{"formula": "orthorhombic AgAuAl2", "sg": "Cmcm", "xc": "ML-DFT-r2SCAN", "ωp,max [eV]": 6.20}
{"formula": "rhombohedral Y2CuAl3", "sg": "R-3m", "xc": "ML-DFT-r2SCAN", "ωp,max [eV]": 4.59}
{"formula": "tetragonal Ca2Pt4P3", "sg": "I-4m2", "xc": "ML-DFT-r2SCAN", "ωp,max [eV]": 3.42}
{"formula": "rhombohedral Hf2PdZn16", "sg": "R3m", "xc": "ML-DFT-r2SCAN", "ωp,max [eV]": 3.97}
{"formula": "Ba8Au3Ag", "sg": "C222", "xc": "ML-DFT-r2SCAN", "ωp,max [eV]": 1.92}
{"formula": "Hf3ScFe4Co12Si4", "sg": "I4mm", "xc": "ML-DFT-r2SCAN", "ωp,max [eV]": 3.09}
{"formula": "tetragonal Mg56GaNi3Rh4", "sg": "I4/mmm", "xc": "ML-DFT-r2SCAN", "ωp,max [eV]": 4.21}
{"formula": "Ba2Sr6Mg3F", "sg": "P-3", "xc": "ML-r²SCAN+rVV10", "ωp,max [eV]": 1.91}
{"formula": "orthorhombic MnNi10Ag3Pt3", "sg": "Cmcm", "xc": "ML-DFT-r2SCAN", "ωp,max [eV]": 4.94}
{"formula": "rhombohedral Mg4Pt2Cu", "sg": "R-3m", "xc": "ML-DFT-r2SCAN", "ωp,max [eV]": 5.91}
{"formula": "monoclinic La8PdSi2", "sg": "C2/m", "xc": "ML-DFT-r2SCAN", "ωp,max [eV]": 2.23}
{"formula": "hexagonal Ca2Mg3Al6", "sg": "P-62m", "xc": "ML-DFT-r2SCAN", "ωp,max [eV]": 4.78}